Output of a DFT surrogate

Compound; Symmetry; Theory; Remark; Highest optical phonon frequency at Γ [1/cm]
trigonal As1 O6 Pd1 Sr1; P312; ML-r²SCAN; without LO-TO splitting; 676
triclinic Al6 O11; P1; ML-r²SCAN+U; without LO-TO splitting; 1029
triclinic Cs4 Ge1 O4; P-1; ML-r²SCAN; without LO-TO splitting; 682
monoclinic C6H9ClN2O2; C2/c; ML-r²SCAN+U; without LO-TO splitting; 3295